Estimated by a model fitted to DFT

{"formula": "wurtzite GaN", "case": "potassium–vacancy defect pair (K_Ga–V_Ga)", "xc": "surrogate HSE06", "binding energy of the complex for K_Ga⁰ + V_Ga⁺¹ ⇌ (K_Ga-V_Ga)⁺¹ (isolated defects minus complex) [eV]": 3.34}
{"formula": "bixbyite In₂O₃", "sg": "Ia-3", "case": "migration of the selenium interstitial, charge state +2", "xc": "ML-r²SCAN", "migration barrier [eV]": 1.34}
{"formula": "SiC", "sg": "P63mc", "case": "Cl migration by the vacancy mechanism, 4H, on Si's site, paired with a vacancy of Si, charge -1", "xc": "ML-r²SCAN", "migration barrier [eV]": 4.71}
{"formula": "wurtzite AlN", "case": "iron–hydrogen defect pair (Fe_Al–Hᵢ)", "xc": "ML-HSE06", "binding energy of the complex for Fe_Al⁻¹ + Hᵢ⁺¹ ⇌ (Fe_Al-Hᵢ)⁰ (isolated defects minus complex) [eV]": 1.68}